Approximate values: calculated results with some random noise added.

Modelling the S_N–Mg_Ga complex in wurtzite gallium nitride (P6_3mc, no. 186) with approximate r2SCAN meta-GGA, one finds that the lowest energy found relative to the nearest pair (charge 0, 3.74 Å apart) is about 0.24 eV.
If you need the lowest energy found relative to the nearest pair (charge 0, 4.21 Å apart) for the Na_Mg–Ga_Mg complex in B1 magnesium oxide, approximate r2SCAN meta-GGA gives 0.13 eV.
Using approximate r2SCAN meta-GGA, we find that the lowest energy found relative to the nearest pair (charge -1, 4.05 Å apart) for the N_O–Hf_Zr complex in m-zirconia is 0.14 eV.
In the case of the V_Hf–F_O complex in o-hafnium oxide (Pca2_1, no. 29) (remark: F_O–v_Hf can rearrange into a lower defect), the lowest energy found relative to the nearest pair (charge -3, 4.34 Å apart) from approximate r2SCAN meta-GGA is about 1.03 eV.
For the lowest energy found relative to the nearest pair (charge -2, 5.37 Å apart) of Sr on La's site next to Sr on La's site in rhombohedral LaAlO3 (R-3c), approximate r2SCAN meta-GGA yields 0.15 eV.
Approximate r2SCAN meta-GGA | the V_O–C_O complex in c-indium oxide | lowest energy found relative to the nearest pair (charge 0, 4.13 Å apart) | about 1.4 eV
For the V_O–Si_In complex in bixbyite indium oxide, the lowest energy found relative to the nearest pair (charge +3, 4.31 Å apart) at the approximate r2SCAN meta-GGA level of theory is 1.59 eV.
The short answer is that the approximate r2SCAN meta-GGA lowest energy found relative to the nearest pair (charge +1, 4.33 Å apart) for the Ga_Al–F_O complex in corundum (alumina) is about -0.05 eV.
The approximate r2SCAN meta-GGA value of the lowest energy found relative to the nearest pair (charge +3, 3.35 Å apart) for the V_O–Sb_Ge complex in rutile germanium dioxide (P4_2/mnm, no. 136) is about -0.72 eV.
Approximate r2SCAN meta-GGA lowest energy found relative to the nearest pair (charge +2, 4.19 Å apart) for the F_O–F_O complex in hafnon (hafnium silicate): 0.15 eV.
For the lowest energy found relative to the nearest pair (charge +1, 4.31 Å apart) for the Ti_Zr–F_O complex in monoclinic zirconia, the approximate r2SCAN meta-GGA value is -0.16 eV.
In the case of the Te_Si–Ga_Si complex in diamond cubic silicon, the lowest energy found relative to the nearest pair (charge +1, 4.52 Å apart) from approximate r2SCAN meta-GGA is 0.83 eV.
The approximate r2SCAN meta-GGA data give the lowest energy found relative to the nearest pair (charge +2, 3.57 Å apart) for Ti on Hf's site next to a vacancy of O in monoclinic HfO2 (P21/c) as 0.56 eV.
When the C_Ge–Al_Ge complex in diamond-cubic germanium (Fd-3m, no. 227) is treated with approximate r2SCAN meta-GGA, the lowest energy found relative to the nearest pair (charge -1, 4.01 Å apart) is 0.61 eV.
Approximate r2SCAN meta-GGA | Al on Sn's site next to F on O's site in rutile SnO2 (P42/mnm) | lowest energy found relative to the nearest pair (charge 0, 3.61 Å apart) | 0.26 eV
Q: What is the approximate r2SCAN meta-GGA lowest energy found relative to the nearest pair (charge -1, 4.54 Å apart) for In on Hf's site next to Sn on Hf's site in monoclinic HfO2 (P21/c)? A: 0.0 eV.
